Surrogate-model predictions

At the ML-r2SCAN+rVV10 level, tetragonal MoO2(100) on Ta(100) shows a work of separation per unit area of 3.43 J/m².
According to ML-r2SCAN+rVV10, P21/c As2S3(010) on Pna21 BiInO3(010) has a work of separation per unit area of 0.55 J/m².
According to ML-r2SCAN+rVV10, PtS(101) on BAs(110) has a work of separation per unit area of 1.58 J/m².
According to ML-r2SCAN+rVV10, BiGaO3(001) on ScAl3N4(010) [wurtzite (11-20)] has a work of separation per unit area of 2.29 J/m².
According to ML-r2SCAN+rVV10, Tc(0001) on Pt2Si(100) has a work of separation per unit area of 4.11 J/m².
At the ML-r2SCAN+rVV10 level, Pm-3m PrB6(111) on Pnma Co2Si(001) shows a work of separation per unit area of 2.53 J/m².
According to ML-r2SCAN+rVV10, β-W(110) on cubic HfO2(110) (remark: this method failed a lab check: work of separation) has a work of separation per unit area of 2.74 J/m².
At the ML-r2SCAN+rVV10 level, HfSe2(0001) on Rb2S3(110) shows a work of separation per unit area of 0.28 J/m².